Machine-learned estimates follow: all values approximate what the named method would give, and none is a calculation or measurement. Some random noise has been added.

With ML-HSE06, the binding energy (separated minus paired, all defects neutral) for a pair of adjacent defects in SiGe (F-43m) comprising one B atom in place of a host Si atom and an interstitial Cr atom is about 1.1 eV.
At the ML-HSE06 level, the pair stabilization energy (energy saved by combining two neutral defects into a neutral complex) for Si (Fd-3m) with interstitial Li sitting right next to one C atom in place of a host Si atom is 0.6 eV.
Q: What is the ML-HSE06 binding energy (energy released when two neutral defects form a neutral pair) for the Zr-on-Si substitution as a nearest neighbour of an interstitial S atom in SiGe? A: 1.9 eV.
We consider a pair of adjacent defects in Si comprising an interstitial Cu atom and substitutional La on the Si site (remark: all defects neutral), for which the ML-HSE06 defect-defect binding energy is 2.4 eV.
Note that the ML-HSE06 neutral-pair binding energy for a monovacancy and a substitutional vanadium atom in adjacent positions in the Si lattice is 2.6 eV.
ML-HSE06 defect-pair binding energy (all species neutral, positive for attraction) for one Pt atom in an interstitial position and the C_Si substitutional defect on neighbouring sites in SiGe, ordered as zinc blende (the real alloy is random): about 0.4 eV.
The value we adopt for the ML-HSE06 interstitial trapping energy of germanium containing the B interstitial attached to the dopant-decorated vacancy As2V (remark: all defects neutral) is 4.1 eV.
The interstitial binding energy (relative to the existing neutral cluster and a distant neutral interstitial, positive if bound) obtained with ML-HSE06 for the Se2V complex in germanium after capturing an extra Ta atom between lattice sites is 2.5 eV.
For reference, the ML-HSE06 defect-pair binding energy for a single Ru atom replacing Ge next to the Ru_i defect in SiGe, ordered as zinc blende (the real alloy is random) (remark: all defects neutral) is 1.35 eV.
The ML-HSE06 neutral binding energy (referenced to the two isolated neutral defects, positive if pairing is favoured) for a single H interstitial with the Mg_Ge substitutional defect as its nearest neighbour in germanium is about 2.05 eV.
For interstitial Au paired with the Be-on-Si substitution at nearest-neighbour distance in SiGe (F-43m), the pairing energy (isolated neutral defects minus neutral pair, positive if bound) at the ML-HSE06 level of theory is 1.2 eV.
System: the first-neighbour pair formed by interstitial Au and the Ta_Ge substitutional defect in germanium; functional: ML-HSE06; defect-pair binding energy (all species neutral, positive for attraction): 2.4 eV.
If ML-HSE06 is used for Be substituting for Ge in the first coordination shell of one Ni atom in place of a host Ge atom in Ge (Fd-3m) (remark: all defects neutral), the resulting defect-pair binding energy is 0.1 eV.
Applied to an interstitial Fe atom added to a single As4V defect in germanium (remark: all defects neutral), ML-HSE06 gives the interstitial trapping energy as 2.8 eV.
Turning to the Cu interstitial attached to a dopant-vacancy complex of composition Bi3V in germanium (remark: all defects neutral), the ML-HSE06 incremental interstitial binding energy amounts to about 1.7 eV.
For the incremental binding energy (separate cluster and interstitial minus the combined complex, all neutral) of germanium containing an interstitial Ni atom attached to a vacancy whose nearest neighbours include four C, ML-HSE06 yields about 1.77 eV.
Here the binding energy (cost of moving the two defects far apart, all species neutral) for one Sc atom in an interstitial position and Y on the Ge sublattice on neighbouring sites in SiGe (F-43m) is given by ML-HSE06 as about 2.6 eV.
